A fitted model's guesses for known or invented materials:

Compound & Symmetry & Case & Method & Remark & VBM depth below vacuum [eV] \\
\hline
SeBrCl$_3$(010) slab & Cc & - & ML-r²SCAN+rVV10 & - & 7.12 \\
Li$_2$Th$_2$Te$_5$(100) slab & Cmce & - & ML-r²SCAN+rVV10 & - & 5.05 \\
B3 magnesium sulfide(110) slab & - & - & ML-r²SCAN+rVV10 & - & 6.67 \\
CsIn$_5$S$_8$(20-1) slab & C2/m & - & ML-r²SCAN & - & 4.98 \\
Bi$_3$GaO$_6$(010) slab & Pc & - & ML-r²SCAN+rVV10 & - & 5.71 \\
TlSn$_2$VF$_8$(01-1) slab & P-1 & - & ML-r²SCAN+U & - & 5.50 \\
C$_{14}$H$_{14}$Cl$_2$CuN$_2$O$_2$(103) slab & P-1 & - & ML-r²SCAN & - & 5.79 \\
CdSm$_4$Hf(AsO$_4$)$_6$(010) slab & Cm & - & ML-r²SCAN & 4f levels left out & 7.13 \\
Na$_4$CuPt$_3$O$_8$(100) slab & C2/m & - & ML-r²SCAN & - & 3.29 \\
K$_3$MgTiBr$_9$(10-11) slab & P6$_3$ & - & ML-r²SCAN+rVV10 & - & 6.45 \\
KCu$_3$Zr$_2$O$_6$(11-20) slab & P6$_3$/mcm & - & ML-r²SCAN & - & 4.62 \\
MgNiP$_2$O$_7$(11-1) slab & Cc & - & ML-r²SCAN+U & - & 7.67 \\
Bi$_4$As$_2$S$_3$(01-11) slab & P-3m1 & - & ML-r²SCAN+rVV10 & - & 5.07 \\
Sb$_2$O$_3$F$_4$(401) slab & Cmcm & - & ML-r²SCAN+rVV10 & - & 9.24 \\
Mg3MnSe4 & P-4m2 & (114) surface & ML-r²SCAN+rVV10 & - & 6.05 \\
Ag$_4$SbO$_4$I(001) slab & C2/m & - & ML-r²SCAN+D4 & - & 6.01 \\
CsLaSe$_2$(10-13) slab & P6$_3$/mmc & - & ML-r²SCAN+rVV10 & - & 4.24 \\
potassium telluride(0001) slab & P-3m1 & - & ML-r²SCAN+rVV10 & - & 3.22 \\
Zn2AlPSe2 & Cmc21 & (010) surface & ML-r²SCAN+rVV10 & - & 5.89 \\
Ca$_2$Sc$_2$O$_5$(001) slab & Cmcm & - & ML-r²SCAN+rVV10 & - & 5.30 \\
Sc4SiGe3O14 & P21/c & (001) surface & ML-r²SCAN & - & 7.15 \\
CsSr2TaO5 & Immm & (102) surface & ML-r²SCAN & - & 3.90 \\
K$_3$BP$_2$O$_8$(101) slab & P-1 & - & ML-r²SCAN & - & 5.23 \\